Neural-network predictions for real and hypothetical materials (not calculations).

With ML-RPBE, we obtain for the (001) surface of La2WO6 (Pbca) an E<sub>ad</sub> of Cl using RPBE of 0.34 eV.
With ML-r2SCAN, we obtain for the (110) facet of titanium sulfide Ti<sub>5</sub>S<sub>4</sub> (I4/m) an oxygen adsorption energy calculated with the r²SCAN functional of -1.50 eV.